However they are worded, all statements below give machine-learned estimates of the named method's results, not calculations or measurements. Some random noise has been added.

When a single F interstitial held at a vacancy with four Ge on neighbouring lattice sites in Si (Fd-3m) is treated with surrogate HSE06, the attachment energy (one extra neutral interstitial joining a neutral cluster, positive if bound) is 2.0 eV.
Evaluating the trapping energy (energy released when the neutral cluster binds one more neutral interstitial) for the complex formed when a single Ag interstitial joins a cluster of three Bi substituted next to a vacancy in silicon with surrogate HSE06 gives 2.1 eV.
The surrogate HSE06 prediction for the binding energy (cost of moving the two defects far apart, all species neutral) of Y on the Si sublattice immediately neighbouring one Ba atom in place of a host Si atom in Si (Fd-3m) is 2.33 eV.
Checked the surrogate HSE06 binding energy (separated minus paired, all defects neutral) for a complex of Pt at an interstitial site and one Au atom in an interstitial position at nearest-neighbour separation in Ge and got 1.3 eV.
